Surrogate-model predictions

| crystal | method | remark | ideal work of separation [J m⁻²] |
|---|---|---|---|
| P63/mmc Ti(0001) on I4/mmm KrF2(101) | ML-estimated r2SCAN+rVV10 | this method failed a lab check: work of separation | 10.24 |
| L21 Co2FeSi (110) on a tetragonal AlInAs2 (001) [zincblende (100)] substrate | ML-estimated r2SCAN+rVV10 | this method failed a lab check: work of separation | 1.71 |
| Fm-3m HoS(100) on Cmcm HfTe5(010) | ML-estimated r2SCAN+rVV10 | - | 0.71 |
| tetragonal V3B2 (110) on a tetragonal WSi2 (110) substrate | ML-estimated r2SCAN+rVV10 | - | 4.92 |
| wurtz-kesterite Ag2ZnSiS4 (010) on a monoclinic YNbO4 (22-1) substrate | ML-estimated r2SCAN+rVV10 | - | 0.92 |
| trigonal Ta2C (0001) on a β-Ta2N (0001) substrate | ML-estimated r2SCAN+rVV10 | - | 6.5 |
| cubic Nb3Pt (100) on a tetragonal SrMoO4 (101) substrate | ML-estimated r2SCAN+rVV10 | this method failed a lab check: work of separation | 1.27 |
| Pm-3m LaZn(110) on Cmc21 Ge2ON2(100) | ML-estimated r2SCAN+rVV10 | this method failed a lab check: work of separation | 3.52 |
| cubic AuZn (110) on a rhombohedral LaAlO3 (10-14) substrate | ML-estimated r2SCAN+rVV10 | this method failed a lab check: work of separation | 1.37 |
| hexagonal K3Sb (0001) on a cubic HfO2 (111) substrate | ML-estimated r2SCAN+rVV10 | - | 0.51 |
| cubic HoTl (100) on an orthorhombic Ru2Si (010) substrate | ML-estimated r2SCAN+rVV10 | - | 3.59 |
| tetragonal YPO4 (100) on a cubic BeS (111)A substrate | ML-estimated r2SCAN+rVV10 | - | 1.19 |
| face-centered cubic Ag (111) on a L12 NbRh3 (100) substrate | ML-estimated r2SCAN+rVV10 | - | 3.18 |
| hexagonal Si3N4 (10-10) on a perovskite KMgH3 (110) substrate | ML-estimated r2SCAN+rVV10 | - | 1.19 |
| α2-Ti3Al (10-10) on a rhombohedral GeSb2Te4 (0001) substrate | ML-estimated r2SCAN+rVV10 | this method failed a lab check: work of separation | 2.11 |
| cubic LaMg2 (110) on a M'-GdTaO4 (010) substrate | ML-estimated r2SCAN+rVV10 | this method failed a lab check: work of separation | 1.38 |
| cubic LaNi2 (111) on an α-Ti3AlC2 (0001) substrate | ML-estimated r2SCAN+rVV10 | - | 2.94 |
| Re (0001)–Co2Si-type Ni2Si (100) interface | ML-estimated r2SCAN+rVV10 | this method has passed no lab check, and failed one on pairs that react | 4.44 |
| W (110)–TaN-ended TaN (0001) (ε-TaN type) interface | ML-estimated r2SCAN+rVV10 | this method has passed no lab check, and failed one on pairs that react | 3.96 |
| Pm-3m HoTl(110) on I41/amd WB(001) | ML-estimated r2SCAN+rVV10 | - | 2.95 |
| cubic MgS (100) on an orthorhombic Au2O3 (010) substrate | ML-estimated r2SCAN+rVV10 | - | 2.1 |
| hexagonal Zr (10-10) on a cubic LaZn (110) substrate | ML-estimated r2SCAN+rVV10 | - | 2.62 |
| orthorhombic BaMgF4 (010) on a tetragonal AuI (001) substrate | ML-estimated r2SCAN+rVV10 | - | 0.2 |
| tetragonal TiAl3 (112) on a rhombohedral NaBiO3 (0001) substrate | ML-estimated r2SCAN+rVV10 | this method failed a lab check: work of separation | 6.18 |